Surrogate-model predictions

Within ML-estimated r2SCAN+rVV10, Pm-3m LaPd₃(110) on top of Cmcm BaZnOS(010) (remark: this method failed a lab check: work of separation) is found to have a work of separation of 1.2 J/m².
Pm-3m FeCo(110) on Pnma PdGe(111) was studied in ML-estimated r2SCAN+rVV10, where its work of separation equals 3.5 J/m².